LiCuAs (space group P4/nmm)
functional: ML-DFT (PBEsol)
bulk modulus B: 65 GPa

TiBi₁₂Sb₁₂RhO₄₀ (space group I23)
functional: ML-DFT (r2SCAN)
bulk modulus B: 47.9 GPa

Sc₁₈ZnP₆Au₂S₉ (space group P3̄)
functional: ML-DFT (r2SCAN)
bulk modulus B: 97 GPa

KAl₂Br₇ (space group P2₁/c)
functional: ML-r2SCAN+rVV10
bulk modulus B: 10.6 GPa